# A fitted model's guesses for possibly hypothetical materials (not calculations)

* Zr$_6$Co$_2$Al in Immm: ML-DFT-r2SCAN estimated band gap 0.0 eV
* a-Ba$_{40}$C$_{60}$ (ρ = 2.165 g/cm³): ML-r²SCAN+rVV10 (remark: a learned potential made the glass) Young's modulus 42 GPa
* Fe$_7$Ni (310) in Im$\bar{3}$m: ML-r²SCAN+rVV10 surface energy 2.9 J/m²
* Mn$_2$MoC$_3$ in P$\bar{6}$m2: ML-DFT-r2SCAN estimated band gap 0.0 eV
* Al$_2$HgBi$_6$S$_{13}$ in R3m: ML-r²SCAN+rVV10 hole mass 1.4 m_e
* Ba2Sr3CaGa6Si6N18 in Fdd2: ML-DFT-r2SCAN (remark: without LO-TO splitting) highest zone-center phonon 969 cm⁻¹
* F-43m AlAs(110) on Pbcn MgTe2O5(001): ML-r²SCAN+rVV10 with HSE06 band edges valence offset (film less substrate) 0.6 eV
* interface between Mo$_3$Os and gallium nitride (000$\bar{1}$): ML-DFT-r2SCAN interface energy 1.8 J/m²
* 1L molybdenum diselenide on a hafnium nitride (100) electrode: ML-r²SCAN+rVV10 with HSE06 band edges (remark: this method failed a lab check) electron barrier 0.4 eV
* TaIr$_3$ (110) (Pm$\bar{3}$m) on barium titanate (110) (P4mm), fit 2: ML-r²SCAN+rVV10 (remark: this method failed a lab check) work of separation 2.3 J/m²
* amorphous Ti55Nb45 oxide: ML-r²SCAN with HSE06's shift (remark: a learned potential made the glass; this method failed a lab check) estimated Tauc gap 4.1 eV
* 1L tin selenide on an iridium oxide (110) electrode: ML-r²SCAN+rVV10 unrelaxed work of separation 2.5 J/m²
* Y$_2$RhB$_2$ in P6$_3$/mmc: ML-DFT-r2SCAN bulk modulus 113 GPa
* CdMgS (Cd content 62.5%)/InAlP (In content 6.25%) on a (001) GaAs substrate: ML-HSE06 + spin-orbit coupling (remark: this method failed a lab check) electron barrier from the first layer into the second 0.2 eV
* In$_{0.6875}$Ga$_{0.3125}$As$_{0.6875}$Sb$_{0.3125}$/AlAsSb (Sb content 56.25%) on a (001) InP substrate: ML-HSE06 + spin-orbit coupling (remark: this method failed a lab check) electron barrier from the first layer into the second 0.9 eV
* Mg$_{16}$Zn$_8$PoSe$_{15}$S$_8$ in P1: ML-DD-RSH-CAM with spin-orbit coupling estimated band gap 3.5 eV